Surrogate-model predictions

1. quartz-type GeO2, pair made of a substitutional tungsten impurity at the germanium site and a substitutional scandium impurity at the germanium site (W_{Ge}–Sc_{Ge}): ML-estimated HSE06 binding energy (positive if they attract) (between neutral defects) 3.04 eV
2. h-BN, pair made of a substitutional oxygen impurity at the nitrogen site and a substitutional manganese impurity at the boron site (O_{N}–Mn_{B}): ML-HSE06 binding energy (positive if they attract) (Fermi level at mid-gap) 2.47 eV
3. MgO in Fm-3m, C on Mg's site next to Sc on Mg's site: ML-predicted HSE06 binding energy (positive if they attract) (C_Mg(-2) + Sc_Mg(0) → C_Mg–Sc_Mg(-2)) 2.21 eV
4. monoclinic ZrO2, pair made of the potassium interstitial and a substitutional nitrogen impurity at the oxygen site (K_{i}–N_{O}): surrogate HSE06 (remark: shallow levels aren't counted) transition level above valence band (+5/+3) 1.44 eV
5. GaN, pair made of a substitutional tungsten impurity at the gallium site and a substitutional lithium impurity at the gallium site (W_{Ga}–Li_{Ga}): ML-HSE06 binding energy (positive if they attract) (Fermi level at mid-gap) 2.67 eV
6. anatase TiO2, nickel interstitial migration, 4+ charge state: ML-predicted HSE06 migration barrier 1.13 eV
7. theta-Al2O3 in C2/m, No. 12, pair made of the cobalt interstitial and the chlorine interstitial (Co_{i}–Cl_{i}): estimated HSE06 binding energy (positive if they attract) (Cl_i(+1) + Co_i(+2) → Cl_i–Co_i(+3)) -0.83 eV
8. AlN, pair made of a substitutional gallium impurity at the aluminum site and a substitutional arsenic impurity at the nitrogen site (Ga_{Al}–As_{N}): ML-HSE06 (remark: shallow levels aren't counted) transition level above valence band (+1/0) 1.3 eV
9. InGaZnO4 in P2/m, No. 10, pair made of a substitutional scandium impurity at the zinc site and a substitutional phosphorus impurity at the zinc site (Sc_{Zn}–P_{Zn}), compositionally ordered alloy: ML-estimated HSE06 binding energy (positive if they attract) (between neutral defects) -0.05 eV
10. bixbyite In2O3 in Ia-3, Hf on In's site next to interstitial Cr: ML-predicted HSE06 binding energy (positive if they attract) (Hf_In(+1) + Cr_i(+3) → Hf_In–Cr_i(+4)) -1.14 eV
11. 2H-WSe2, pair made of a substitutional titanium impurity at the tungsten site and a substitutional niobium impurity at the tungsten site (Ti_{W}–Nb_{W}): ML-estimated HSE06 (remark: shallow levels aren't counted) transition level above valence band (-2/-3) 1.17 eV
12. ZnO, migration of the Zr_{Zn}–Va_{Zn} pair, neutral charge state: ML-estimated r2SCAN migration barrier 1.62 eV
13. sinoite (Si2N2O), pair made of a substitutional yttrium impurity at the silicon site and a substitutional indium impurity at the silicon site (Y_{Si}–In_{Si}): surrogate HSE06 (remark: shallow levels aren't counted) transition level above valence band (-1/-2) 2.3 eV
14. Si, carbon interstitial migration, 2- charge state: ML-estimated r2SCAN migration barrier 0.62 eV
15. 3C-SiC, magnesium interstitial migration, neutral charge state: ML-r2SCAN migration barrier 1.83 eV
16. cubic Y2O3 in Ia-3, No. 206, pair made of a substitutional lanthanum impurity at the yttrium site and a substitutional cadmium impurity at the yttrium site (La_{Y}–Cd_{Y}): ML-HSE06 binding energy (positive if they attract) (Cd_Y(-1) + La_Y(0) → Cd_Y–La_Y(-1)) 0.19 eV